Learned estimates of DFT results for known or invented materials (not first-principles results).

ML-r²SCAN+rVV10 run on ML WS2 supported on Ru (10-11) finished: ideal work of separation (unrelaxed) = 1.6 J m-2
ML-r²SCAN run on crystalline TiYN2 on amorphous ZrO2 (remark: a learned potential made the glass; this method failed a lab check) finished: WF_eff = 3.5 eV
ML-r²SCAN+rVV10 with HSE06 band edges run on Pb (111)/diamond-structured C (110) interface finished: n-type SBH = 4.1 eV
ML-HSE06 with spin-orbit coupling run on Pr3BiB10O21 (Imm2, no. 44) (remark: 4f levels left out) finished: predicted energy gap = 5.5 eV
ML-r²SCAN on a learned potential's paths run on wurtz-stannite Ag2CdSiS4, Ag diffusion via vacancies, ion charge: 1, path: the easiest finished: diffusion energy barrier = 0.5 eV
ML-HSE run on ordered Cd2Sn0.25Ge0.75O4 (Pnma, no. 62) finished: predicted energy gap = 2.5 eV
ML-r²SCAN+rVV10 with HSE06 band edges run on cubic PrCd (111)/tetragonal BaSrTi2O6 (100) [perovskite (110)] contact (remark: this method failed a lab check; 4f levels left out) finished: n-type SBH = 0.1 eV
ML-r²SCAN run on YThAu2InSn (P-4m2, no. 115) finished: static relative permittivity = 23